At the ML-r²SCAN level, trigonal Au7Ag2 in P-3m1, #164 shows a Poisson's ratio of 0.43. According to ML-r2SCAN+rVV10, monoclinic LiPrSiTe4 in P21, #4 has a Poisson's ratio of 0.26. According to ML-r²SCAN, trigonal NaBa3Al8 in P3m1, #156 has a Poisson's ratio of 0.22. At the ML-r²SCAN level, Sc4Ga12Ni3Sn2Rh3 in I-43m shows a Poisson's ratio of 0.31. According to ML-r2SCAN+rVV10, Ca3Y3ZrCoRh3 in P4/nmm has a Poisson's ratio of 0.30. At the ML-r²SCAN level, tetragonal ThRbAsO in P4/nmm, #129 shows a Poisson's ratio of 0.28. At the ML-r²SCAN level, tetragonal La2NiGa7 in P4mm, #99 shows a Poisson's ratio of 0.28. According to ML-r²SCAN, monoclinic MgSn2Cu2 in C2/m, #12 has a Poisson's ratio of 0.33. According to ML-r²SCAN, CrMnRu4Ga2 in P4/mmm has a Poisson's ratio of 0.27. At the ML-r²SCAN level, hexagonal Pt2AuBi in P63/mcm, #193 shows a Poisson's ratio of 0.42. According to ML-r²SCAN, orthorhombic LaY2Al3S3O6 in P21212, #18 has a Poisson's ratio of 0.29. According to ML-r2SCAN+rVV10, hexagonal Ag13Sb2Te11O9 in P-6m2, #187 has a Poisson's ratio of 0.40. At the ML-r²SCAN level, monoclinic Sr2Mg6Ga6Rh10Au in P21/m, #11 shows a Poisson's ratio of 0.30. According to ML-r²SCAN, tetragonal AmNi4Ti4 in P42/n, #86 has a Poisson's ratio of 0.34. At the ML-r²SCAN level, rhombohedral ordered Mg0.5Zn0.5Pt in R-3m, #166 shows a Poisson's ratio of 0.33. According to ML-r2SCAN+U, monoclinic Mg6Ni3Fe2O12 in C2/m, #12 has a Poisson's ratio of 0.24.